CsLiCl3 [R-3] by ML-r2SCAN+rVV10 => mh* 4.5 m_e
LiBiS2 [P-3m1] by ML-r2SCAN+rVV10 => mh* 0.76 m_e
AgTl₃Na₃ICl₁₀ [P2₁2₁2, No. 18] by ML-r2SCAN+rVV10 => mh* 2.09 m_e
Ag₃Cu₃Ta₂Te₄Se₄ [P3̄m1, No. 164] by ML-r2SCAN+rVV10 => mh* 0.56 m_e